Surrogate-model predictions for possibly hypothetical materials (not simulated directly).

ML-r2SCAN+rVV10 gives InSr₃P₃ [Pnma, orthorhombic] a lattice contribution to the thermal conductivity at 300 K (directional average, single isotope per element, r2SCAN + BTE) of 2.2 W/(m·K).
ML-r2SCAN+rVV10 with HSE06 band edges predicts that a WC-type MoP(0001) contact to cubic InSb(110) (remark: this method failed a lab check) has an n-type Schottky barrier height of -0.2 eV.
ML-r²SCAN predicts that Al₂MoHf₃ [P-3m1, trigonal] has a bulk modulus of 140 GPa.
ML-r²SCAN gives an isolated Cu impurity in α-Cr an enthalpy of solution from the pure element of 0.9 eV.